Properties predicted by machine learning (not simulated directly):

Sr2SiS4 in #62 / ML-r2SCAN+rVV10 / shear modulus G 14.9 GPa
MnPm2Si4 in #71, (110)-oriented surface / ML-r2SCAN / surface energy γ 1.15 J/m²
In0.25Ga0.75As0.1875Sb0.8125/GaP0.1875Sb0.8125 on InAs(001) / ML-HSE06 with spin–orbit coupling (remark: this method failed a lab check) / valence band offset (In0.25Ga0.75As0.1875Sb0.8125 relative to GaP0.1875Sb0.8125) 0.02 eV
Ir(001) on CaWO4(112) (scheelite structure) / ML-r2SCAN+rVV10 with HSE06 band edges / E_c − E_F at the interface 1.94 eV
Mg12BeS13 in #146, (11-20)-oriented surface, from the bulk band edges / ML-HSE06 / VBM depth below vacuum 6.98 eV
Y2Sn3Te16Pb10 in #62 / ML-r2SCAN / electronic part of the relative permittivity at the r²SCAN level 16.5
ZrTi6Tl in #123 / ML-r2SCAN / estimated bandgap 0.00 eV
S(N2H5)Cl3·2H2O in #14 / ML-r2SCAN+U+rVV10 / electron band mass 1.38 m_e
melt-quenched amorphous Ta0.71Si0.09B0.2 / ML-r2SCAN (remark: a learned potential made the glass) / ρ 14.43 g/cc
PdBi2/monolayer PtS2 / ML-r2SCAN+rVV10 with HSE06 band edges (remark: this method failed a lab check) / E_c − E_F at the interface 0.61 eV
KNd2CuS4 in #63, (010)-oriented surface / an ML model of the study of adsorption in HSE06 (starting from r2SCAN's structures) / E_ads(H) from HSE06 1.01 eV
CuGe2H6 in #2 / ML-r2SCAN / formation energy 0.11 eV per atom
BaLaS4 in #12 / ML-r2SCAN / shear modulus G 19.7 GPa
glassy La0.63Mg0.2Ta0.17O1.57 / ML-r2SCAN (remark: a learned potential made the glass) / low-frequency dielectric constant 23.3
junction between LaScO3 and Y0.5Bi0.5ScO3 on LaScO3(001) / an ML model of a dielectric-dependent hybrid with spin–orbit coupling (remark: this method failed a lab check) / valence band offset (LaScO3 relative to Y0.5Bi0.5ScO3) -0.87 eV
Zn3TeSe2 in #9, zinc vacancy defect / ML-r2SCAN+rVV10 with HSE06 band edges (remark: further charges may be stable) / charge-state transition level (-/0) referenced to the VBM 0.42 eV
MnScTiO5 in #62, (121)-oriented surface / ML-r2SCAN+U / VBM depth below vacuum 6.19 eV
P-3m1 MgBr2 (0001) on a C2/m BiSe2 (10-1) substrate / ML-r2SCAN+rVV10 with HSE06 band edges / valence band offset (MgBr2 relative to BiSe2) -2.47 eV
Nb(KF4)F in P4/n / ML-r2SCAN and HSE06 / static dielectric constant ε_0 6.7
TlFeO(CO3) in #62 / ML-HSE06 / estimated bandgap 2.92 eV
LiCdAlF6 in #188, (0001)-oriented surface, from the bulk band edges / ML-HSE06 / VBM depth below vacuum 10.45 eV
glassy B0.6La0.4O1.5 / ML-r2SCAN (remark: a learned potential made the glass) / low-frequency dielectric constant 12.8
MgRh on SiGe(110) / ML-r2SCAN / energy per unit interface area -0.64 J/m²
monolayer PtSe2 on CoSi2(110) / ML-r2SCAN+rVV10 / unrelaxed work of separation W_sep 1.03 J/m²